Learned estimates of DFT results for real and hypothetical materials

According to ML-HSE06, lithium incorporated on the strontium sublattice (Li_Sr) in Sr6YRh(BO3)6 in R-3, no. 148 (remark: further charges may be stable) has an acceptor ionization energy (−/0) of 0.91 eV.